## a-Ti₀.₅₉Nb₀.₂₂La₀.₁₉O₂.₀₂
ML-r2SCAN+rVV10 results
remark: a learned potential made the glass
Young's modulus: 102 GPa

## amorphous hafnium aluminum oxynitride (Hf₀.₈₆Al₀.₁₄O₀.₆₂₈N₀.₈₆₈)
ML-r2SCAN+rVV10 results
remark: a learned potential made the glass
Young's modulus: 169 GPa